Machine-learning estimates, not calculations

vanadium aluminum carbide (0001) covered by Pd13Te3 (111) was studied in surrogate r2SCAN+rVV10, where its work of separation per unit area equals 4.34 J/m². zirconium (0001) covered by SrPd2 (111) was studied in surrogate r2SCAN+rVV10, where its work of separation per unit area equals 2.5 J/m². calcium selenide (100) covered by potassium zinc fluoride (110) was studied in surrogate r2SCAN+rVV10, where its work of separation per unit area equals 0.82 J/m². Within surrogate r2SCAN+rVV10, P42/mnm MnF2(100) on P-3m1 ZrS2(0001) is found to have a work of separation per unit area of 0.27 J/m². copper niobium sulfide (110) covered by rhombohedral gallium oxide (01-12) was studied in surrogate r2SCAN+rVV10, where its work of separation per unit area equals 0.75 J/m². platinum monogermanide (001) covered by Y4C5 (100) was studied in surrogate r2SCAN+rVV10, where its work of separation per unit area equals 2.33 J/m². Pnma SrNbO3(101) on P-43m Cu3NbSe4(100) was studied in surrogate r2SCAN+rVV10 (remark: this method failed a lab check: work of separation), where its work of separation per unit area equals 1.56 J/m². Within surrogate r2SCAN+rVV10, strontium tungstate (112) covered by ZrRu (111) (remark: this method failed a lab check: work of separation) is found to have a work of separation per unit area of 1.58 J/m². Within surrogate r2SCAN+rVV10, the polar orthorhombic hafnia-type hafnium oxide (100)–cerium (111) interface (remark: this method failed a lab check: a work of adhesion's change between two substrates) is found to have an interface separation energy of 2.05 J/m². AgScO2 (0001) covered by gadolinium scandate (110) was studied in surrogate r2SCAN+rVV10, where its work of separation per unit area equals 1.69 J/m². Within surrogate r2SCAN+rVV10, the quartz-type germanium dioxide (0001)–iridium (001) interface (remark: this method failed a lab check: a work of adhesion's change between two substrates) is found to have an interface separation energy of 0.52 J/m². Within surrogate r2SCAN+rVV10, SnSb2Te4 (0001) covered by TaRu (101) (remark: this method failed a lab check: work of separation) is found to have a work of separation per unit area of 1.51 J/m². P6/mmm ZrB2(0001) on I41/a CaZnF4(101) was studied in surrogate r2SCAN+rVV10 (remark: this method failed a lab check: work of separation), where its work of separation per unit area equals 2.64 J/m². Within surrogate r2SCAN+rVV10, AlB2-type yttrium disilicide (10-11) covered by chromium aluminum carbide (0001) is found to have a work of separation per unit area of 3.74 J/m². Within surrogate r2SCAN+rVV10, the hafnium disilicide (101)–zirconium (0001) interface (remark: this method has passed no lab check, and failed one on pairs that react) is found to have an interface separation energy of 3.46 J/m². Within surrogate r2SCAN+rVV10, Fm-3m Al(100) on Fm-3m KI(100) (remark: this method failed a lab check: work of separation) is found to have a work of separation per unit area of 0.27 J/m². I41/amd TbAsO4(100) on Pm-3m KHgF3(110) was studied in surrogate r2SCAN+rVV10, where its work of separation per unit area equals 1.16 J/m². Within surrogate r2SCAN+rVV10, the dinickel boride (112)–gold (111) interface (remark: this method has passed no lab check, and failed one on pairs that react) is found to have an interface separation energy of 3.13 J/m². Within surrogate r2SCAN+rVV10, YCuO2 (11-22) covered by cesium chloride (110) is found to have a work of separation per unit area of 0.76 J/m². hexagonal cadmium sulfide (10-10) covered by TiRu (100) was studied in surrogate r2SCAN+rVV10 (remark: this method failed a lab check: work of separation), where its work of separation per unit area equals 1.96 J/m². Within surrogate r2SCAN+rVV10, lanthanum oxyselenide (0001) covered by Y5Ge3 (0001) (remark: this method failed a lab check: work of separation) is found to have a work of separation per unit area of 1.5 J/m². Within surrogate r2SCAN+rVV10, Fd-3m LaPt2(100) on P21/c Pd7Se2(10-1) is found to have a work of separation per unit area of 3.39 J/m². technetium (10-11) covered by indium bismuthide (102) was studied in surrogate r2SCAN+rVV10, where its work of separation per unit area equals 2.54 J/m². Within surrogate r2SCAN+rVV10, the zirconium monosilicide (111)–palladium (111) interface (remark: this method has passed no lab check, and failed one on pairs that react) is found to have an interface separation energy of 4.06 J/m².